Estimated by a model fitted to DFT

| crystal | functional | remark | work of separation [J/m²] |
|---|---|---|---|
| film of LaRh(010) (Cmcm) on Mo3B2(100) (P4/mbm) | surrogate r2SCAN+rVV10 | - | 2.51 |
| film of TiIr3(100) (Pm-3m) on LaAlO3(01-12) (R-3c) | surrogate r2SCAN+rVV10 | this method failed a lab check: work of separation | 1.89 |
| film of Mg(0001) (P63/mmc) on LaOF(101) (P4/nmm) | surrogate r2SCAN+rVV10 | this method failed a lab check: work of separation | 0.61 |
| film of TlCl(100) (Pm-3m) on Cu3TaSe4(110) (P-43m) | surrogate r2SCAN+rVV10 | - | 0.52 |
| film of PtSn(10-10) (P63/mmc) on BaCu2Se2(100) (Pnma) | surrogate r2SCAN+rVV10 | this method failed a lab check: work of separation | 1.46 |
| film of Be(0001) (P63/mmc) on SiC2N4(111) (Pn-3m) | surrogate r2SCAN+rVV10 | this method failed a lab check: work of separation | 1.16 |
| film of RbHoSe2(10-11) (R-3m) on CaMg2Sb2(0001) (P-3m1) | surrogate r2SCAN+rVV10 | - | 0.47 |
| film of TiGa3(001) (I4/mmm) on CoPt(101) (P4/mmm) | surrogate r2SCAN+rVV10 | - | 4.15 |
| film of Cu3Ge(100) (Pmmn) on YGe3(010) (Cmcm) | surrogate r2SCAN+rVV10 | - | 2.28 |
| film of SnSb2Te4(0001) (R-3m) on CdSe(0001)B (P63mc) | surrogate r2SCAN+rVV10 | - | 0.35 |
| F-43m CuBr(111)A on P4/mmm K2PdCl4(100) | surrogate r2SCAN+rVV10 | - | 0.24 |
| film of WSi2(001) (I4/mmm) on Ba3SiO5(001) (I4/mcm) | surrogate r2SCAN+rVV10 | this method failed a lab check: work of separation | 1.56 |